Machine-learning estimates, not calculations

At the ML-predicted r2SCAN+rVV10 level, tetragonal CuInTe₂(110) on tetragonal PbF₄(001) shows a work of separation of 1.1 J/m².
At the ML-predicted r2SCAN+rVV10 level, cubic HoRh(110) on hexagonal SrPd₅(11-21) shows a work of separation of 3 J/m².
At the ML-predicted r2SCAN+rVV10 level, tetragonal SrNb₄O₆(001) on tetragonal LaOBr(001) (remark: this method failed a lab check: work of separation) shows a work of separation of 0.8 J/m².
At the ML-predicted r2SCAN+rVV10 level, hexagonal TiB₂(10-11) on hexagonal Hf(10-10) shows a work of separation of 4.3 J/m².
At the ML-predicted r2SCAN+rVV10 level, F-43m ZnS(111)A on R-3 SbI3(0001) shows a work of separation of 0.3 J/m².
According to ML-predicted r2SCAN+rVV10, tetragonal MoO₂(101) on trigonal SrMg₂Sb₂(10-11) (remark: this method failed a lab check: work of separation) has a work of separation of 1.3 J/m².
According to ML-predicted r2SCAN+rVV10, tetragonal Cu₂CdSiTe₄(001) on cubic MgSe(100) has a work of separation of 0.4 J/m².
According to ML-predicted r2SCAN+rVV10, cubic YbIn(110) on hexagonal Ta₂AlC(0001) has a work of separation of 3.3 J/m².
At the ML-predicted r2SCAN+rVV10 level, cubic YPtSb(110) on triclinic Te₃SeO₈(001) shows a work of separation of 0.9 J/m².
According to ML-predicted r2SCAN+rVV10, tetragonal Ni₂B(101) on tetragonal Mn₂Au(110) has a work of separation of 3.3 J/m².
At the ML-predicted r2SCAN+rVV10 level, C2/m Ni3Sn4(20-1) on Cmcm NbB(001) shows a work of separation of 3.3 J/m².
At the ML-predicted r2SCAN+rVV10 level, Cmcm ZrSi2(010) on Fm-3m CdO(100) (remark: this method failed a lab check: work of separation) shows a work of separation of 2.7 J/m².